Predictions of a model fitted to DFT for possibly hypothetical materials

Co (0001) on top of WC-ended W2C (110) by ML-r²SCAN+rVV10 (remark: this method failed a lab check) -> work of separation 4.29 J m⁻²
Ru(0001) on V-ended SrVO3(001) (cubic perovskite structure) by ML-r²SCAN+rVV10 (remark: this method failed a lab check) -> work of separation 2.33 J m⁻²
Cu(001) on Mo-ended MoC(0001) (tungsten carbide structure) by ML-r²SCAN+rVV10 (remark: this method failed a lab check) -> work of separation 4.02 J m⁻²
Pt(001) on Y2SiO5(001) (X2 oxyorthosilicate structure) by ML-r²SCAN+rVV10 (remark: this method failed a lab check) -> work of separation 1.24 J m⁻²
Na (110) on top of IrO2 (101) by ML-r²SCAN+rVV10 (remark: this method failed a lab check) -> work of separation 2.21 J m⁻²
Pd (111) on top of MgTiO3 (10−14) by ML-r²SCAN+rVV10 (remark: this method failed a lab check) -> work of separation 1.08 J m⁻²
AgMg (110) on top of Si2N2O (010) by ML-r²SCAN+rVV10 (remark: this method failed a lab check) -> work of separation 1.97 J m⁻²
Cu (001) on top of SrO (110) by ML-r²SCAN+rVV10 (remark: this method failed a lab check) -> work of separation 1.37 J m⁻²
Nb (110) on top of diamond-type C (111) by ML-r²SCAN+rVV10 (remark: this method failed a lab check) -> work of separation 2.93 J m⁻²
Cu (001) on top of PdCoO2 (01−12) by ML-r²SCAN+rVV10 (remark: this method failed a lab check) -> work of separation 2.21 J m⁻²
Co (0001) on top of Co-ended CoSi (111) by ML-r²SCAN+rVV10 (remark: this method failed a lab check) -> work of separation 3.78 J m⁻²
Ta(110) on B-ended ReB2(0001) (rhenium diboride structure) by ML-r²SCAN+rVV10 (remark: this method failed a lab check) -> work of separation 5.27 J m⁻²